Crystal, Method, Remark, Result
In0.5625Al0.1875Ga0.25As0.8125P0.1875/Al0.25Ga0.75Sb on Al0.25Ga0.75Sb(001), ML-HSE06 + SOC, this method failed a lab check, band offset CBM(Al0.25Ga0.75Sb) − CBM(In0.5625Al0.1875Ga0.25As0.8125P0.1875) 0.8 eV
AlAsSb (75% Sb)–Al0.5Ga0.5As0.25Sb0.75 heterointerface on a (001) GaSb substrate, ML-HSE06 + SOC, this method failed a lab check, band offset CBM(Al0.5Ga0.5As0.25Sb0.75) − CBM(AlAs0.25Sb0.75) -0.1 eV
InAlAs (50% In)–InGaAs (75% In) heterointerface on a (001) In0.9375Ga0.0625P substrate, ML-HSE06 + SOC, this method failed a lab check, band offset CBM(In0.75Ga0.25As) − CBM(In0.5Al0.5As) -0.6 eV
In0.0625Al0.9375As0.5P0.5–GaAsP (62.5% P) heterointerface on a (001) In0.25Ga0.75As substrate, ML-HSE06 + SOC, this method failed a lab check, band offset CBM(GaAs0.375P0.625) − CBM(In0.0625Al0.9375As0.5P0.5) 0.2 eV